Estimated by a model fitted to DFT

wurtzite AlN, interstitial Mn next to interstitial Mn by ML-predicted HSE06 (remark: shallow levels aren't counted) => ε(0/-1) above the valence band maximum 5.5 eV
rutile GeO2 [P42/mnm], lithium substituting for germanium paired with yttrium on the germanium site by ML-predicted HSE06 (remark: shallow levels aren't counted) => energy of the +1/0 transition above the valence band top 0.53 eV
fluorite CeO2, Y_Ce-Y_Ce complex by surrogate HSE06 (remark: shallow levels aren't counted) => thermodynamic 0/-2 level above the valence band 1.03 eV
monoclinic HfO2, Ti substituting for Hf next to a single B atom replacing Hf by ML-predicted HSE06 (remark: shallow levels aren't counted) => E(-2/-3) − E_VBM 5.24 eV
wurtzite GaN, substitutional tantalum on the gallium sublattice paired with an extra, interstitial nitrogen atom by ML-HSE06 (remark: shallow levels aren't counted) => transition level above valence band (+2/+1) 1.16 eV
β-Ga2O3, selenium at an oxygen site beside molybdenum at a gallium site by ML-estimated HSE06 (remark: shallow levels aren't counted) => transition level for +2/+1 relative to the VBM 1.98 eV
Hf0.5Zr0.5O2 in hafnia's polar orthorhombic form, with Hf and Zr in alternate (001) planes, single Be atom replacing Hf as a nearest neighbour of the Mg_Hf substitutional defect by surrogate HSE06 (remark: shallow levels aren't counted) => position of the +1/0 level above the VBM 0.69 eV
bulk hexagonal BN, extra, interstitial Na atom beside Ti in place of one B atom by ML-HSE06 (remark: shallow levels aren't counted) => thermodynamic +1/0 level above the valence band 3.25 eV
cuprite Cu2O, Sc at a site normally held by Cu adjacent to the Ni_Cu substitutional defect by estimated HSE06 (remark: shallow levels aren't counted) => energy of the +2/+1 transition above the valence band top 0.69 eV
diamond (C), extra, interstitial hydrogen atom next to a potassium interstitial by surrogate HSE06 (remark: shallow levels aren't counted) => (+1/0) level measured from the valence band maximum 2.34 eV
anatase TiO2, P_Ti-H_i pair by ML-estimated HSE06 (remark: shallow levels aren't counted) => transition level for +2/0 relative to the VBM 3.44 eV
MgO [Fm-3m], Cd on the Mg sublattice with the Al_Mg substitutional defect as its nearest neighbour by ML-HSE06 (remark: shallow levels aren't counted) => transition level above valence band (0/-1) 6.47 eV
zinc-blende SiGe [F-43m], Cr interstitial beside a Ge vacancy, an ordered alloy by ML-predicted HSE06 (remark: shallow levels aren't counted) => transition level for -1/-2 relative to the VBM 0.93 eV
bixbyite Y2O3, Si substituting for Y in the first coordination shell of the Mo-on-Y substitution by ML-predicted HSE06 (remark: shallow levels aren't counted) => thermodynamic charge transition level (-2/-3) from the valence band 5.53 eV
4H-SiC [P63mc], Mg on C's site next to P on Si's site by ML-predicted HSE06 (remark: shallow levels aren't counted) => 0/-1 level relative to the VBM 1.55 eV
diamond-cubic Ge, Te_Ge-V_Ge complex by surrogate HSE06 (remark: shallow levels aren't counted) => transition level above valence band (0/-1) 0.23 eV
2H-MoS2 [P63/mmc], Ge_Mo substitution paired with an extra, interstitial Li atom by estimated HSE06 (remark: shallow levels aren't counted) => thermodynamic 0/-1 level above the valence band 0.27 eV
bulk 2H-WS2, Se-on-S substitution paired with the Y-on-W substitution at nearest-neighbour distance by ML-HSE06 (remark: shallow levels aren't counted) => 0/-1 thermodynamic level (from VBM) 0.25 eV
α-quartz SiO2 [P3221], Ga_O substitution beside Al on the Si site by ML-HSE06 (remark: shallow levels aren't counted) => position of the +1/0 level above the VBM 3.16 eV
silicon, complex of As substituting for Si and an extra, interstitial Li atom by surrogate HSE06 (remark: shallow levels aren't counted) => transition level above valence band (+2/0) 0.89 eV
B4 ZnO, Mg_Zn-Ta_Zn complex by surrogate HSE06 (remark: shallow levels aren't counted) => +3/+2 ionization level above the VBM 1.74 eV
α-Al2O3 [R-3c], nearest-neighbour configuration of an extra Li atom between lattice sites and an empty Al lattice site by ML-predicted HSE06 (remark: shallow levels aren't counted) => 0/-1 ionization level above the VBM 1.29 eV
zircon, ZrSiO4, nearest-neighbor pair of substitutional Li on the Si sublattice and As substituting for Si by surrogate HSE06 (remark: shallow levels aren't counted) => thermodynamic +1/0 level above the valence band 1.33 eV
hafnon (HfSiO4), F on the O sublattice immediately neighbouring Zn occupying one Si site by ML-estimated HSE06 (remark: shallow levels aren't counted) => transition level for -1/-3 relative to the VBM 6.59 eV
bixbyite In2O3 [Ia-3], carbon atom at an interstitial site paired with an extra, interstitial chlorine atom by surrogate HSE06 (remark: shallow levels aren't counted) => ε(+5/+3) above the valence band maximum 1.26 eV
sinoite (Si2N2O), Cl in place of one O atom paired with Ti substituting for Si by estimated HSE06 (remark: shallow levels aren't counted) => +1/0 ionization level above the VBM 3.27 eV
β-Si3N4 [P63/m], I occupying one N site in the first coordination shell of one Zr atom in place of a host Si atom by estimated HSE06 (remark: shallow levels aren't counted) => transition level above valence band (+1/0) 3.27 eV
rutile SnO2, one Re atom in place of a host Sn atom next to Ni at an interstitial site by estimated HSE06 (remark: shallow levels aren't counted) => position of the +2/+1 level above the VBM 2.18 eV
rhombohedral LaAlO3 [R-3c], complex of a Sc_Al substitution and a Sc_Al substitution by ML-HSE06 (remark: shallow levels aren't counted) => +2/0 level, VBM-referenced 0.25 eV
zinc-blende InP, Ti_In substitution beside chlorine in place of one phosphorus atom by surrogate HSE06 (remark: shallow levels aren't counted) => thermodynamic charge transition level (+1/0) from the valence band 1.23 eV